# Approximate values from a learned model for known or invented materials (not calculations)

formula, symmetry, system, functional, remark, result
Hf₃Ru₂Cu, P4/mmm, -, ML-r2SCAN meta-GGA, -, estimated bandgap 0.00 eV
a-Si₀.₉Al₀.₁N₁.₃ in contact with InAs, -, -, ML-r²SCAN with hybrid band edges, a learned potential made the glass; this method failed a lab check, electron tunneling barrier 3.19 eV
YHgCd, Pnma, (101) surface, an ML model of the study of adsorption in HSE06+D4 (starting from r²SCAN's structures), -, HSE06-D4 adsorption energy of CO -1.68 eV
Ca₆Co₅O₁₅, C2, "(010) slab, from the bulk band edges", ML-HSE06 hybrid DFT, -, ionization energy 5.45 eV
"PbZr₀.₂₅Sn₀.₇₅O₃/Sr₀.₅Pb₀.₅TiO₃ heterojunction, (001) orientation, at the in-plane lattice constant of SrTiO₃", -, -, an ML model of a dielectric-dependent hybrid + spin-orbit coupling, this method failed a lab check, conduction band offset (Sr₀.₅Pb₀.₅TiO₃ relative to PbZr₀.₂₅Sn₀.₇₅O₃) -0.41 eV
LaSc2Ti8Cu6, C222, -, ML-r2SCAN meta-GGA, -, plasma energy ħω_p 2.22 eV
Hf₄Nb₂Fe₇, R3̄m, -, ML-r2SCAN meta-GGA, -, estimated bandgap 0.00 eV
RbCs₂CdH₅, I4/mcm, -, ML-r2SCAN meta-GGA, -, electron band mass 0.65 m_e
BaCuSi₂P₃, P2₁/m, "V_Ba defect, under the most favorable growth conditions for the defect", ML-r²SCAN with HSE06 band edges, further charges may be stable, midgap formation energy 1.74 eV
Bi₂CrO₆, Cmce, "(112) slab, from the bulk band edges", ML-HSE06 hybrid DFT, -, ionization energy 7.20 eV
FeSi₃, P2/m, -, ML-r2SCAN meta-GGA, -, room-temperature resistivity 39.6 μΩ·cm
a-SiO₂ with a Co₃Hf overlayer, -, -, ML-r2SCAN meta-GGA, a learned potential made the glass; this method failed a lab check, EWF 3.99 eV
BaIr₅Sn₃, Cmcm, (010) slab, ML-r2SCAN meta-GGA, -, r²SCAN ΔE_ads(H) -0.83 eV
"In₀.₅Ga₀.₅P/In₀.₁₂₅Al₀.₁₂₅Ga₀.₇₅Sb heterojunction, (001) orientation, at the in-plane lattice constant of InAs₀.₉₃₇₅Sb₀.₀₆₂₅", -, -, ML-HSE06 + spin-orbit coupling, this method failed a lab check, conduction band offset (In₀.₁₂₅Al₀.₁₂₅Ga₀.₇₅Sb relative to In₀.₅Ga₀.₅P) 0.53 eV
W₃₁N₄₈, C2, -, ML-r2SCAN meta-GGA, -, estimated bandgap 0.00 eV
Er₂FeIr, P4/mmm, (102) slab, ML-r2SCAN meta-GGA, -, surface energy γ 1.34 J/m^2